Surrogate-model predictions

Formula	Method	Remark	Ideal work of separation [J/m2]
Pd4Se(100) [P-421c]/TiW(111) [Fd-3m] [bcc (111)]	ML-predicted r2SCAN+rVV10	-	5.53
Fm-3m Cu(111) on R-3m GeSb2Te4(0001)	ML-predicted r2SCAN+rVV10	this method failed a lab check: work of separation	1.1
ZrO2(100) [P42/nmc]/TiNiSn(110) [F-43m]	ML-predicted r2SCAN+rVV10	-	1.86
Pm-3n Nb3Sn(110) on Ia-3 Dy2O3(110)	ML-predicted r2SCAN+rVV10	this method failed a lab check: work of separation	2.33
YIr2(110) [Fd-3m]/ScB12(110) [Fm-3m]	ML-predicted r2SCAN+rVV10	-	4.98
ThNi2(10-10) [P6/mmm]/TmAu(110) [Pm-3m]	ML-predicted r2SCAN+rVV10	-	3.25
ScGe(111) [Cmcm]/In(101) [I4/mmm]	ML-predicted r2SCAN+rVV10	-	1.24
Ho(10-11) [P63/mmc]/MoGe2(001) [Pnma]	ML-predicted r2SCAN+rVV10	-	3.61
Pt2Si(100) [I4/mmm]/FeAs2(010) [Pnnm]	ML-predicted r2SCAN+rVV10	this method failed a lab check: work of separation	1.79
zinc blende-structured BN(110)–Mo(110) interface	ML-predicted r2SCAN+rVV10	this method failed its lab check	2.7
WSi2(110) [I4/mmm]/NaInS2(10-14) [R-3m]	ML-predicted r2SCAN+rVV10	this method failed a lab check: work of separation	0.99
corundum-structured In2O3(01−12)–CuZn(110) interface	ML-predicted r2SCAN+rVV10	this method failed a lab check: a work of adhesion's change between two substrates	1.55
LaRh(010) [Cmcm]/Ni3Se2(10-11) [R32]	ML-predicted r2SCAN+rVV10	-	1.49
RuGe(100) [P213]/HfO2(110) [Fm-3m]	ML-predicted r2SCAN+rVV10	-	1.36
GaN(110) [F-43m]/Ag2O3(010) [Fdd2]	ML-predicted r2SCAN+rVV10	-	2.65
Nb3Pt(110) [Pm-3n]/InSe(0001) [P-6m2]	ML-predicted r2SCAN+rVV10	this method failed a lab check: work of separation	2.26